Within ML-r2SCAN meta-GGA, TaO2I in Cc is found to have a static εr of 28.6.
Within ML-r2SCAN meta-GGA, In2Nb8O21 in C2 is found to have a static εr of 71.
Within ML-PBEsol+U, As2SiO5 in Fddd is found to have a static εr of 5.87.
Within ML-r2SCAN meta-GGA, Sr2Mg3H10 in C2/m is found to have a static εr of 12.7.
Within ML-r2SCAN meta-GGA, BiInSe2 in P1 is found to have a static εr of 37.6.
Within ML-r2SCAN+U and HSE06, KFe(SO4)2 in P-3 is found to have a static εr of 8.0.
Gd2Be3W2O12 in I41/acd was studied in ML-r2SCAN, with HSE06's ε∞, where its static εr equals 19.5.
Within ML-r2SCANh, Be8BAsSe2S6 in Ccc2 is found to have a static εr of 7.3.
Within ML-r2SCAN+U and HSE06, La2TbTiO6 in Pmn21 is found to have a static εr of 24.0.
BaLaAlIn6Se4S9 in P21/m was studied in ML-HSEsol, where its static εr equals 18.0.
Within ML-r2SCANh, ThPI in R-3m is found to have a static εr of 12.8.
Within ML-r2SCAN meta-GGA, La3O4Cl in C2/c is found to have a static εr of 17.1.
K4TeO4 in P-1 was studied in ML-r2SCAN meta-GGA, where its static εr equals 7.1.
Bi2Sb2Te3O3 in R3m was studied in ML-r2SCAN and r2SCAN+rVV10, where its static εr equals 107.
Within ML-r2SCAN meta-GGA, Sr2HgTeO6 in P21/c is found to have a static εr of 16.0.
Within ML-r2SCAN and r2SCAN+rVV10, Ra6SeS5 in C2/m is found to have a static εr of 13.3.
Sr2SnBiN in P21/m was studied in ML-r2SCAN and r2SCAN+rVV10, where its static εr equals 20.8.
SrZnP14 in Pnma was studied in ML-HSE06+D3, where its static εr equals 11.1.
Rb2TeBr6 in Fm-3m was studied in ML-r2SCAN and r2SCAN+rVV10, where its static εr equals 8.2.
Within ML-r2SCAN meta-GGA, K3TcO4 in Pmn21 is found to have a static εr of 7.4.
Within ML-r2SCAN meta-GGA, MgSc3TiAl3N8 in P-1 is found to have a static εr of 33.4.
Zn3Ga3Te2As3S in Pmm2 was studied in ML-HSEsol, where its static εr equals 11.3.
K2AgAs in Cmcm was studied in ML-r2SCAN meta-GGA, where its static εr equals 10.7.
Within ML-r2SCAN and HSE06, LiFeF4 in P-1 is found to have a static εr of 7.9.